Machine-learning estimates, not calculations

* monoclinic hafnium(IV) oxide, pair made of Zr at the Hf position and Te at the O position: estimated HSE (remark: shallow levels aren't counted) transition level ε(6+/4+) measured from the VBM 0.89 eV